Estimates for ideal, clean interfaces

According to ML-r2SCAN+rVV10, Nb(110) on a MnIr(112) substrate has a separation work of 4.6 J m-2.
At the ML-r2SCAN+rVV10 level, I4/mmm ZrAl3(101) on P-4m2 InGaP2(100) [zincblende (110)] (remark: this method failed a lab check: work of separation) shows a separation work of 1.8 J m-2.